Estimates from a network trained on simulations for materials that may not exist (not simulated directly)

Calculations on interstitial In in InCs3Sb2 (Ibam, No. 72) (in the growth that favours it most) with ML-r2SCAN with HSE06 band edges (remark: further charges may be stable) yield a defect formation energy at mid-gap of 1.26 eV.
With ML-r2SCAN+rVV10 with HSE06 band edges, we obtain for a substitutional Ta dopant in Te (P3_121, No. 152) (in the growth that favours it most) (remark: further charges may be stable) a defect formation energy at mid-gap of 2.96 eV.
Calculations on Al at the Cd position in CdCu2GeS4 (I-4, No. 82) (in the growth that favours it most) with ML-r2SCAN with HSE06 band edges (remark: further charges may be stable) yield a defect formation energy at mid-gap of 0.46 eV.
Calculations on interstitial Si in Cs2SiP2 (Ibam, No. 72) (in the growth that favours it most) with ML-r2SCAN+rVV10 with HSE06 band edges (remark: further charges may be stable) yield a defect formation energy at mid-gap of 2.81 eV.
Calculations on Si on Bi's site in BiTaO4 (Pnna) (in the growth that favours it most) with ML-r2SCAN with HSE06 band edges (remark: further charges may be stable) yield a defect formation energy at mid-gap of 2.14 eV.
Calculations on Li at the Be position in BeS (F-43m, No. 216) (in the growth that favours it most) with ML-r2SCAN with HSE06 band edges (remark: further charges may be stable) yield a defect formation energy at mid-gap of 0.26 eV.
With an ML model of the study of a defect (r2SCAN, against HSE06's band edges), we obtain for interstitial Cu in Zn4Se3S (R3m) (remark: further charges may be stable) a defect formation energy E_f (E_F at midgap, most favorable chemical potentials) of 1.33 eV.
Calculations on a Se-site vacancy in Ag6V2Al6Se3S11 (C2, No. 5) (in the growth that favours it most) with ML-r2SCAN+rVV10 with HSE06 band edges (remark: further charges may be stable) yield a defect formation energy at mid-gap of 2.15 eV.
With ML-r2SCAN with HSE06 band edges, we obtain for Zr at the Y position in Y2O3 (Pnma, No. 62) (in the growth that favours it most) (remark: further charges may be stable) a defect formation energy at mid-gap of -1.13 eV.
Calculations on La at the Sr position in Sr5Si2N6 (P2_12_12_1, No. 19) with an ML model of the study of a defect (r2SCAN, against HSE06's band edges, with one trapped carrier's self-interaction removed) (remark: further charges may be stable) yield a defect formation energy E_f (E_F at midgap, most favorable chemical potentials) of -0.20 eV.
Calculations on interstitial H in Ga2O3 (R-3c, No. 167) with an ML model of the study of a defect (r2SCAN, against HSE06's band edges) (remark: further charges may be stable) yield a defect formation energy E_f (E_F at midgap, most favorable chemical potentials) of 0.54 eV.
Calculations on Bi on Sb's site in BiSb7O12 (C2/m) (in the growth that favours it most) with ML-r2SCAN+rVV10 with HSE06 band edges (remark: further charges may be stable) yield a defect formation energy at mid-gap of 0.20 eV.
With ML-r2SCAN with HSE06 band edges, we obtain for La on Sb's site in SrLa3SbSe4 (Pnma) (in the growth that favours it most) (remark: further charges may be stable) a defect formation energy at mid-gap of 2.22 eV.
With ML-r2SCAN with HSE06 band edges, we obtain for S at the N position in SrSiN2 (P2_1/c, No. 14) (in the growth that favours it most) (remark: further charges may be stable) a defect formation energy at mid-gap of 3.28 eV.
Calculations on F at the S position in NbS3 (P2_1/c, No. 14) (in the growth that favours it most) with ML-r2SCAN+rVV10 with HSE06 band edges (remark: further charges may be stable) yield a defect formation energy at mid-gap of 1.02 eV.
With an ML model of the study of a defect (r2SCAN, against HSE06's band edges), we obtain for Re at the Cu position in Cu2GeTeS2 (Imm2, No. 44) (remark: further charges may be stable) a defect formation energy E_f (E_F at midgap, most favorable chemical potentials) of 3.24 eV.
Calculations on Te on Po's site in Cu2Al2Te3Po (C2) (in the growth that favours it most) with ML-r2SCAN with HSE06 band edges (remark: further charges may be stable) yield a defect formation energy at mid-gap of -0.06 eV.
With an ML model of the study of a defect (r2SCAN+rVV10, against HSE06's band edges), we obtain for P at the S position in CdAg2SiSe3S (Cm, No. 8) (remark: further charges may be stable) a defect formation energy E_f (E_F at midgap, most favorable chemical potentials) of 0.83 eV.
Calculations on Si at the Ga position in Al3GaP4 (P-43m, No. 215) (in the growth that favours it most) with ML-r2SCAN with HSE06 band edges (remark: further charges may be stable) yield a defect formation energy at mid-gap of -0.09 eV.
Calculations on a W-site vacancy in MoW7Se16 (P-6m2, No. 187) (in the growth that favours it most) with ML-r2SCAN with HSE06 band edges (remark: further charges may be stable) yield a defect formation energy at mid-gap of 3.26 eV.
With ML-r2SCAN with HSE06 band edges, we obtain for Rh at the I position in CdI2O6 (C2/m, No. 12) (in the growth that favours it most) (remark: further charges may be stable) a defect formation energy at mid-gap of 2.41 eV.
With ML-r2SCAN with HSE06 band edges, we obtain for a Ta-on-Bi antisite in TaBiCa2O6 (Cmc2_1, No. 36) (in the growth that favours it most) (remark: further charges may be stable) a defect formation energy at mid-gap of 1.69 eV.
With ML-r2SCAN+rVV10 with HSE06 band edges, we obtain for an Al-on-Na antisite in AlInNa2Te4 (I-4, No. 82) (in the growth that favours it most) (remark: further charges may be stable) a defect formation energy at mid-gap of 1.44 eV.
Calculations on F at the Te position in Mg4HgTe5 (P3m1, No. 156) with an ML model of the study of a defect (r2SCAN+rVV10, against HSE06's band edges) (remark: further charges may be stable) yield a defect formation energy E_f (E_F at midgap, most favorable chemical potentials) of 1.55 eV.
With ML-r2SCAN with HSE06 band edges, we obtain for Cr on Zn's site in Cu2ZnGeSe4 (I-42m) (in the growth that favours it most) (remark: further charges may be stable) a defect formation energy at mid-gap of 0.96 eV.
Calculations on an O-site vacancy in TiSi2O6 (C2/c, No. 15) (in the growth that favours it most) with ML-r2SCAN with HSE06 band edges (remark: further charges may be stable) yield a defect formation energy at mid-gap of -0.23 eV.
With ML-r2SCAN with HSE06 band edges, we obtain for interstitial Mg in MgSiS3 (Pbca, No. 61) (in the growth that favours it most) (remark: further charges may be stable) a defect formation energy at mid-gap of 2.01 eV.
Calculations on Mn at the Mg position in MgBi2Se4 (R-3m, No. 166) (in the growth that favours it most) with ML-r2SCAN+rVV10 with HSE06 band edges (remark: further charges may be stable) yield a defect formation energy at mid-gap of -0.13 eV.
Calculations on Rh at the Ca position in CaSrSi (Pnma, No. 62) (in the growth that favours it most) with ML-r2SCAN with HSE06 band edges (remark: further charges may be stable) yield a defect formation energy at mid-gap of 2.09 eV.
Calculations on interstitial H in AlInAg2Te4 (I-4, No. 82) (in the growth that favours it most) with ML-r2SCAN+rVV10 with HSE06 band edges (remark: further charges may be stable) yield a defect formation energy at mid-gap of 1.80 eV.
With ML-r2SCAN with HSE06 band edges, we obtain for Mg at the Cu position in W2InCuO8 (C2/c, No. 15) (in the growth that favours it most) (remark: further charges may be stable) a defect formation energy at mid-gap of 0.39 eV.
With ML-r2SCAN with HSE06 band edges, we obtain for an O-site vacancy in Pd2KO3 (R-3m, No. 166) (in the growth that favours it most) (remark: further charges may be stable) a defect formation energy at mid-gap of 1.40 eV.